Formula	Space group	Method	Debye characteristic temperature from the first moment of the phonon spectrum [K]
tetragonal SrRuTe$_{4}$	No. 88	ML-r²SCAN	211
monoclinic CsGaTe$_{2}$	No. 12	ML-r²SCAN	186
tetragonal Ta$_{13}$W$_{6}$Tl	No. 129	ML-r²SCAN	259
tetragonal Sr$_{2}$MnO$_{4}$	No. 91	ML-r2SCAN+U	608
orthorhombic ScNiSn	No. 62	ML-r²SCAN	304
CaTe	P63/m	ML-r2SCAN+rVV10	238
monoclinic Sr$_{2}$CaFeO$_{6}$	No. 14	ML-r²SCAN	569
orthorhombic K$_{3}$FeF$_{6}$	No. 33	ML-r2SCAN+U	423
hexagonal Al$_{2}$GaAg$_{3}$Te$_{6}$	No. 188	ML-r²SCAN	244
orthorhombic Mn$_{3}$B	No. 62	ML-r²SCAN	555
tetragonal AgHg$_{2}$AlTe$_{4}$	No. 121	ML-r2SCAN+rVV10	217
monoclinic Fe$_{2}$CoAs$_{3}$O$_{11}$	No. 15	ML-r2SCAN+U	761
tetragonal Co$_{2}$FeF$_{6}$	No. 136	ML-r2SCAN+U	509
Ba2CdSbO6	Fm-3m	ML-r²SCAN	490
cubic Y$_{3}$ScTa$_{12}$	No. 223	ML-r²SCAN	239
orthorhombic ScFeSn	No. 62	ML-r²SCAN	311